| Crystal | Space group | Theory | Bandgap (r2SCAN, SOC not included) [eV] |
|---|---|---|---|
| Mg₄Se₃O | Pmn2₁, no. 31 | ML-r²SCAN | 3.17 |
| ZnGa₁₄GeN₁₆ | P-42m, no. 111 | ML-r²SCAN | 2.09 |
| W7MoSe16 | P-6m2 | ML-r²SCAN | 1.18 |
| Hg₃YScS₆ | R-3c, no. 167 | ML-r²SCAN | 2.03 |
| CuRhSe₂ | R-3m, no. 166 | ML-r²SCAN | 0.41 |
| Na₂UZrN₄ | P2/m, no. 10 | ML-r²SCAN | 1.25 |
| Ca2Ge5N8 | Cc | ML-r²SCAN | 2.71 |
| orthorhombic PbBi₂Ta₂O₉ | - | ML-r²SCAN | 3.02 |
| BaMn3N2Cl2 | P31m | ML-r²SCAN | 1.06 |
| Rb₂UO₂Se₂ | P1, no. 1 | ML-r²SCAN | 1.29 |
| SnW₂C₁₂O₁₂ | P2/m, no. 10 | ML-r²SCAN | 1.82 |
| GaNbO₄ | C2/m, no. 12 | ML-r²SCAN | 4.02 |
| Li₄VRuO₆ | C2, no. 5 | ML-r²SCAN | 0.45 |
| K₂LiScAs₂ | Ibam, no. 72 | ML-r²SCAN | 1.68 |
| C₂₄H₁₂Bi₂N₄O₄ | P-1, no. 2 | ML-r²SCAN | 2.11 |
| C₁₁H₈Cl₂N₂O₂ | P-1, no. 2 | ML-r²SCAN | 2.60 |
| Fr₂ThI₆ | Fm-3m, no. 225 | ML-r²SCAN | 3.39 |
| MgSiHgSe₅ | I4₁md, no. 109 | ML-r²SCAN | 1.18 |
| FrBrF | I4/mmm, no. 139 | ML-r²SCAN | 2.77 |
| NaSrSnNbO₆ | P2₁, no. 4 | ML-r²SCAN | 3.95 |
| Rb2Cd3F8 | C2/m | ML-r²SCAN | 4.36 |
| Na₆Pt₂O₇ | P-1, no. 2 | ML-r²SCAN | 1.19 |
| KBiAs2S7 | P21/c | ML-r²SCAN | 2.22 |
| Bi₂PdO₄ | P2₁, no. 4 | ML-r²SCAN | 0.64 |
| TeOF₂ | Pca2₁, no. 29 | ML-r²SCAN | 4.31 |
| SrHfMg₃CrN₆ | P3, no. 143 | ML-r²SCAN | 1.43 |
| BaYAuTe₃ | Pnma, no. 62 | ML-r²SCAN | 0.95 |
| PdCl₃ | C2/c, no. 15 | ML-r²SCAN | 0.49 |
| NaTl₂In₃Cl₆ | C2/m, no. 12 | ML-r²SCAN | 2.12 |
| Sr₂Ca₂As₂S | I4/mmm, no. 139 | ML-r²SCAN | 1.30 |
| Sr2UO2(VO4)2 | C2/m | ML-r²SCAN | 2.63 |
| BaV₂O₆ | C2/c, no. 15 | ML-r²SCAN | 3.43 |